Predictions of a model fitted to DFT for known or invented materials (not simulated directly).

Calculations on the point defect N_{Se} in ordered Cd0.5Zn0.5Se [P-4m2, #115] with ML-HSE06 (remark: further charges may be stable) yield a transition level above valence band (0/-1) of 0.1 eV.

With ML-HSE06, we obtain for Nb vacancy in NbIrCuGa [F-43m] (remark: further charges may be stable) a transition level above valence band (0/-1) of 0.3 eV.

With ML-r²SCAN+rVV10 with HSE06 band edges, we obtain for the point defect C_{Sb} in BaAgSb [P63/mmc, #194] (remark: further charges may be stable) a transition level above valence band (0/-1) of 0.0 eV.

With ML-HSE06, we obtain for the point defect Mn_{Ti} in La2TiO5 [Pnma, #62] (remark: further charges may be stable) a transition level above valence band (0/-1) of 2.1 eV.

Calculations on the point defect Ni_{Cu} in LaCuS2 [P21/c, #14] with ML-r²SCAN with HSE06 band edges (remark: further charges may be stable) yield a transition level above valence band (0/-1) of 1.6 eV.

Calculations on the point defect Li_{Sr} in Sr4SbAsO [I4mm, #107] with ML-r²SCAN+rVV10 with HSE06 band edges (remark: further charges may be stable) yield a transition level above valence band (0/-1) of 0.1 eV.

Calculations on the point defect F_{i} in PoF5 [I4/m, #87] with ML-r²SCAN+rVV10 with HSE06 band edges (remark: further charges may be stable) yield a transition level above valence band (0/-1) of 1.6 eV.

Calculations on the point defect N_{Te} in marcasite-type OsTe2 with ML-HSE06 (remark: further charges may be stable) yield a transition level above valence band (0/-1) of 0.7 eV.